The following values are all machine-learning estimates of the named functional's results, rather than calculations or measurements. Some random noise has been added.

For a defect pair of interstitial B and substitutional Zn on the Sc site in cubic Sc2O3 (Ia-3, cubic), the pairing energy for neutral defects (energy cost of separating the pair) at the estimated hybrid DFT (HSE06) level of theory is 5.10 eV.
[estimated DFT (r2SCAN)] The impurity-modified work of separation for an interface holding F at a coverage of 0.39 ML between CuAu(101) and TaSi$_{2}$(11$\bar{2}$1) (remark: not checked against measurements) is 0.7 J/m2.
The estimated hybrid DFT (HSE06) prediction for the cluster binding energy (isolated neutral vacancy and dopants minus the neutral cluster) of a vacancy decorated with three Al and one Ge on adjacent substitutional sites in Si is 3.91 eV.
Note on the Ga-on-Ge substitution at the plane of contact between Ni$_{2}$Ge and Ge(110) (remark: an idealized interface): segregation energy per dopant atom with estimated DFT (r2SCAN) is -0.4 eV.
Q: What is the estimated hybrid DFT (HSE06) full dissociation energy (cost of separating the cluster into a vacancy and individual dopants, all neutral) for a dopant-vacancy complex of composition SeSV in diamond-cubic Ge (Fd-3m)? A: 4.7 eV.
Estimated relaxed adhesion energy (work per area to split the interface, minimized over which surface keeps the impurity) for CuPd(110) deposited over 6.0e14 F atoms per square centimetre on Hf-terminated SrHfO$_{3}$(101) (remark: this method failed a lab check: a work of adhesion's change between two substrates) (estimated r²SCAN+rVV10): about 1.4 J/m2.
Applied to the Fe_Hf–Au_i complex in HfO2 (Pca2_1), estimated hybrid DFT (HSE06) gives the binding energy Eb for neutral pair from neutral constituents (positive = bound) as 3.0 eV.
The relaxed work of adhesion obtained with estimated DFT (r2SCAN) for Ni(111) on ZrSiO$_{4}$(101) with S at a dose of 1.4e15 cm^-2 between them (remark: not checked against measurements) is 0.3 J/m2.
The estimated DFT (r2SCAN) segregation energy (dopant energy at the best interface site minus that inside the semiconductor) for the ZrAg (relaxed from COD 1509569)/Si(100) heterointerface hosting Sn on the Si sublattice (remark: an idealized interface) is -0.7 eV.
Based on estimated DFT (r2SCAN), the relaxed adhesion energy (work per area to split the interface, minimized over which surface keeps the impurity) for the Al(001)/MgO(001) interface with F at 1/2 monolayer coverage (remark: not checked against measurements) is estimated at about 0.5 J/m2.
